Surrogate-model predictions

According to estimated hybrid DFT (HSE06), interstitial Li next to interstitial O in alpha-quartz SiO2 (P3221) (remark: shallow levels aren't counted) has a transition level above valence band (0/-1) of 3.18 eV.

According to ML-estimated hybrid DFT (HSE06), the Cu–La complex (Cu_i–La_Al) in corundum (Al2O3) (remark: shallow levels aren't counted) has a transition level above valence band (+1/-1) of 7.01 eV.

According to ML-estimated hybrid DFT (HSE06), the H–C complex (H_i–C_Sc) in cubic Sc2O3 (Ia-3, #206) (remark: shallow levels aren't counted) has a transition level above valence band (+2/0) of 2.92 eV.

At the ML-predicted hybrid DFT (HSE06) level, the Zr–Ta complex (Zr_Mo–Ta_Mo) in 2H-MoS2 (P63/mmc, #194) (remark: shallow levels aren't counted) shows a transition level above valence band (-2/-3) of 0.6 eV.

According to surrogate hybrid DFT (HSE06), the P–Fe complex (P_O–Fe_Zn) in InGaZnO4 (P2/m, #10) (long-range-ordered alloy) (remark: shallow levels aren't counted) has a transition level above valence band (+6/+5) of 0.26 eV.

At the estimated hybrid DFT (HSE06) level, Sr on Hf's site next to Te on O's site in monoclinic HfO2 (P21/c) (remark: shallow levels aren't counted) shows a transition level above valence band (+2/0) of 1.88 eV.

According to surrogate hybrid DFT (HSE06), Cd on Si's site next to F on O's site in Si2N2O (Cmc21) (remark: shallow levels aren't counted) has a transition level above valence band (0/-1) of 1.37 eV.

According to surrogate hybrid DFT (HSE06), the K–Li complex (K_i–Li_Ga) in wurtzite GaN (remark: shallow levels aren't counted) has a transition level above valence band (0/-1) of 0.67 eV.

At the surrogate hybrid DFT (HSE06) level, a vacancy of Al next to interstitial Cr in wurtzite AlN (P63mc) (remark: shallow levels aren't counted) shows a transition level above valence band (+1/0) of 1.62 eV.

At the estimated hybrid DFT (HSE06) level, Ga on Ge's site next to interstitial Na in alpha-quartz GeO2 (P3121) (remark: shallow levels aren't counted) shows a transition level above valence band (0/-2) of 5.44 eV.

At the ML-estimated hybrid DFT (HSE06) level, As on Zr's site next to C on Zr's site in monoclinic ZrO2 (P21/c) (remark: shallow levels aren't counted) shows a transition level above valence band (+4/+3) of 0.2 eV.

At the ML-hybrid DFT (HSE06) level, the O–Cl complex (O_i–Cl_S) in zinc-blende ZnS (F-43m, #216) (remark: shallow levels aren't counted) shows a transition level above valence band (+1/-1) of 1.4 eV.